Machine-learning estimates, not calculations

Al2O3, Ru_int carrying total charge 0, corundum
functional: ML-predicted HSE06
migration barrier: 2.13 eV

zinc-blende CdTe, Pt(i) carrying total charge 0
functional: ML-r2SCAN
migration enthalpy: 0.65 eV

BAs, Zr_B + V_B complex with charge +1, zinc-blende
functional: estimated r2SCAN
long-range migration barrier: 3.78 eV

4H-SiC, substitutional Ba on the C sublattice diffusing with a C vacancy in the -4 charge state
functional: ML-r2SCAN
migration barrier: 4.47 eV

Ga2O3, Au atom at an interstitial site carrying total charge +2, β-phase
functional: surrogate r2SCAN
migration barrier: 0.66 eV

tetragonal ZrO2, +3 state of interstitially diffusing La
functional: ML-r2SCAN
diffusion barrier: 2.46 eV

BeO, interstitial Cr atom with charge +2, wurtzite
functional: surrogate r2SCAN
activation energy for migration: 1.88 eV

HfSiO4 (I41/amd), interstitial Mo atom, q = 0, zircon-type
functional: ML-r2SCAN
migration barrier: 0.93 eV

diamond, W_C bound to a nearest-neighbour C vacancy in charge state -1
functional: surrogate HSE06
migration barrier: 8.34 eV

YOF, Re on interstitial sites, q = +2, rhombohedral
functional: estimated r2SCAN
energy barrier for diffusion (excluding formation): 1.91 eV

GeO2 (P3121), +1 state of the Co interstitial, α-quartz
functional: ML-estimated r2SCAN
migration barrier: 0.31 eV

HfO2 (Pca21), In hopping via vacancies, polar orthorhombic, on Hf's site, paired with a vacancy of Hf, charge -5
functional: estimated r2SCAN
energy barrier for diffusion (excluding formation): 2.36 eV